Task: estimate the ML-r²SCAN result for Zn₃Co (P4/mmm).
Answer: characteristic Debye temperature Θ 357 K

Task: estimate the ML-HSE06 result for SnCu2GeTe4 (I-42m).
Answer: crystal density 5.64 g cm⁻³

Task: estimate the ML-r²SCAN+rVV10 with HSE06 band edges result for a Ta₃N₅(110)/WS₂(0001) junction.
Answer: Ec(film) - Ec(substrate) 0.28 eV

Task: estimate the ML-r²SCAN, against HSE06's band edges result for interstitial Na in ZrMo2O8 (P213).
Answer: deepest defect energy level (above the VBM or below the CBM, whichever is closer) 0.98 eV

Q: What does ML-r²SCAN give for Y2RhAl8 (P4/mmm)?
A: The electrical resistivity times electron MFP is 17.4 ×10⁻¹⁶ Ω m².

Q: What does ML-r²SCAN give for Y₂InGe₂ (P4/mbm)?
A: The ε2^inter(3 eV) is 18.1.

Task: estimate the ML-r²SCAN+rVV10 result for AgVCl₆ (R3̄) (absolute temperature 300 K).
Answer: lattice thermal conductivity along the c axis 0.75 W/(m·K)

Q: What does ML-r²SCAN+rVV10 give for amorphous Lu₀.₇₁Zr₀.₂₉O₁.₆₄₅ (remark: a learned potential made the glass)?
A: The mean cationic coordination number ⟨CN⟩ is 6.13.

Q: What does ML-r²SCAN+U give for ErInFeNi₂P₃O₁₄ (P1) (remark: 4f moments left out)?
A: The magnetic moment per atom is 0.001 μ_B/atom.

Q: What does ML-r²SCAN+rVV10 give for K₃BaCa₂Bi₂As (Amm2)?
A: The formation energy with SOC is -0.89 eV/atom.

Q: What does ML-r²SCAN give for a neutral S-site vacancy (VS) in K₅Li₃SrMgNi₂As₄S₄ (P1̄)?
A: The total magnetic moment change ΔM upon vacancy formation is 0.005 μB.

Task: estimate the ML-r²SCAN result for RhAuCo4 (P4/mmm).
Answer: tensile modulus 201 GPa

Task: estimate the ML-r²SCAN result for BaLaSi₂Ge₂Pt₂ (R3̄m).
Answer: average interband dielectric loss factor ε″ over the 800–2500 nm band 22.4

Task: estimate the ML-r²SCAN result for Sr₂Pb₂SmCu₃O₈ (P4/mmm).
Answer: crystal binding energy relative to isolated atoms 4.85 eV/atom

Task: estimate the ML-r²SCAN, against HSE06's band edges result for a Mg interstitial defect (Mgᵢ) in Ca₂AcCuS₄ (P2₁).
Answer: deepest defect energy level (above the VBM or below the CBM, whichever is closer) 0.52 eV

Task: estimate the ML-r²SCAN result for Ba₂AgCu₃Ga₄ (P4̄m2).
Answer: Poisson ratio 0.368